Rough figures, taken from calculations and perturbed at random

compound, space group, system, method, binding energy (positive if they attract) (between neutral defects) [eV]
monoclinic HfO2, P21/c, In on Hf's site next to Zr on Hf's site, approximate HSE06, -0.45